README: all listed values are machine-learned estimates of what the stated method would give and should not be cited as calculations or measurements. Some random noise has been added.

With exchange and correlation described by estimated hybrid DFT (HSE06), the binding energy (positive if they attract) (between neutral defects) for the N$_{i}$-P$_{O}$ complex in hafnium silicate (I4$_{1}$/amd, no. 141) is about 4.3 eV.
In the case of Co(0001) on quartz-type SiO2(0001) with 0.62 ML of nitrogen between them (remark: this method failed a lab check: a work of adhesion's change between two substrates), the work of separation (relaxed, with the impurity staying on whichever surface gives the lower energy) from estimated r2SCAN+rVV10 is 0.1 J/m².
System: the molybdenum interstitial at the buried interface of YPt2-covered Si(100) (remark: an idealized interface); functional: estimated DFT (r2SCAN); segregation energy: about -2.0 eV.
Note on a substitutional Be atom adjacent to the Co interstitial in silicon: binding energy Eb (energy cost of separating the pair) for neutral defects with estimated hybrid DFT (HSE06) is 2.0 eV.
Estimated hybrid DFT (HSE06) predicts the E_bind (neutral pair from neutral constituents, positive if bound) for chromium at an interstitial site adjacent to a monovacancy (Cr_i–Vac_Si) in Si (silicon) to be 2.91 eV.
